# Neural-network predictions for real and hypothetical materials (not simulated directly)

ML-r²SCAN run on HfPd6Ti5 (Cmmm, No. 65) finished: highest plasma frequency = 5.0 eV
ML-r²SCAN run on Ga3InPt2Sc2 (Cm, No. 8) finished: highest plasma frequency = 4.8 eV
ML-r²SCAN+rVV10 run on Sc6NiN5 (C2/m) finished: highest plasma frequency = 2.9 eV
ML-r²SCAN run on GaN2SiZr4 (P-6m2, No. 187) finished: highest plasma frequency = 4.6 eV
ML-r²SCAN run on Mn3RhSc2 (P63/mmc, No. 194) finished: highest plasma frequency = 2.3 eV
ML-r²SCAN run on CuMn3Rh4 (Pmmm, No. 47) finished: highest plasma frequency = 4.7 eV
ML-r²SCAN run on SrTaAl2Fe2Ir2 (P-3m1) finished: highest plasma frequency = 2.9 eV
ML-r²SCAN run on Bi2CaMg3 (P4/mmm, No. 123) finished: highest plasma frequency = 3.9 eV
ML-r²SCAN run on NiSmSrZn (R3m, No. 160) finished: highest plasma frequency = 3.7 eV
ML-r²SCAN run on BaZr3ScMnN4 (P3) finished: highest plasma frequency = 2.5 eV
ML-r²SCAN run on Y2Pt4AlSi3 (P-4m2) finished: highest plasma frequency = 5.2 eV
ML-r²SCAN run on SrMg5Cu2 (Immm) finished: highest plasma frequency = 6.2 eV
ML-r²SCAN run on AgBa2Rh (P21/m, No. 11) finished: highest plasma frequency = 1.9 eV
ML-r²SCAN run on P3Pd2Pt2 (Cmmm, No. 65) finished: highest plasma frequency = 4.8 eV
ML-r²SCAN run on Sc4RuPd (P4/mmm) finished: highest plasma frequency = 3.2 eV
ML-r²SCAN run on Ag2CrGaNb5RhY4 (P42/nnm, No. 134) finished: highest plasma frequency = 3.6 eV